Q: What does ML-DD-r²SCANH with spin-orbit coupling give for trigonal AsGeLuO6 in P312, no. 149?
A: The difference between the lowest direct and fundamental band gaps (E_dir − E_g) in DD-r2SCANH is 0.204 eV.